Surrogate-model predictions

Task: estimate the ML-predicted HSE06 result for a nearest-neighbor pair of Zr at an Al site and Fe substituting for Al in wurtzite AlN.
Answer: binding energy (Fermi level at mid-gap) 0.29 eV